Values estimated by a neural network for materials that may not exist

We ran ML-r2SCAN+rVV10 with HSE06 band edges on the cubic Ag(111)/orthorhombic ZnSb(001) contact (remark: this method failed a lab check) and found that its Schottky barrier height for electrons is 0.5 eV. When amorphous (Y<sub>2</sub>O<sub>3</sub>)<sub>0.62</sub>(Ta<sub>2</sub>O<sub>5</sub>)<sub>0.38</sub> is calculated with ML-r2SCAN+rVV10 (remark: a learned potential made the glass), the Young's modulus is 110 GPa. We ran ML-r2SCAN meta-GGA on Sr<sub>5</sub>As<sub>4</sub>P<sub>6</sub>N<sub>20</sub> in No. 2 and found that its high-frequency dielectric constant is 4.4. We ran ML-r2SCAN, from the Fermi surface on SrZnCoBiPt in No. 15 and found that its mean plasma frequency is 2.3 eV. When Ho<sub>2</sub>ScHfRe<sub>4</sub>Os<sub>4</sub> in No. 156 is calculated with ML-r2SCAN meta-GGA (remark: 4f levels left out), the estimated VBM–CBM gap is 0.0 eV. When the (100) surface of ZrCoSi in Pnma is calculated with ML-RPBE, the hydrogen adsorption energy calculated with the RPBE functional is -0.8 eV. We ran ML-r2SCAN meta-GGA on Ac<sub>2</sub>Sr<sub>2</sub>SiO<sub>7</sub> in No. 72 and found that its m<sub>h</sub> is 2.4 m_0. We ran ML-r2SCAN meta-GGA on amorphous (MgO)<sub>0.693</sub>(In<sub>2</sub>O<sub>3</sub>)<sub>0.229</sub>(Ta<sub>2</sub>O<sub>5</sub>)<sub>0.078</sub> (remark: a learned potential made the glass) and found that its DC dielectric constant is 15. We ran ML-r2SCAN+rVV10 with HSE06 band edges on a film of Au(001) on Sn-terminated CaSnO<sub>3</sub>(010) (orthorhombic perovskite type) and found that its Schottky barrier height for electrons is 1.8 eV. We ran ML-r2SCAN meta-GGA on ScCo<sub>4</sub>Ga<sub>8</sub> in No. 139 and found that its bulk resistivity at room temperature is 36 μΩ cm. When the (110) surface of MgPt5P in P4/mmm is calculated with ML-r2SCAN meta-GGA, the H adsorption energy (r2SCAN) is -0.8 eV. When TeO2Cl2 in P21/c is calculated with ML-HSE06 hybrid DFT, the estimated VBM–CBM gap is 3.5 eV.